ML-r2SCAN shifted to the HSE06 gap predicts that tetragonal Ag8Ca8F48InTl7 (#102) has a threshold energy for direct absorption of 1 per micrometer of 2.6 eV.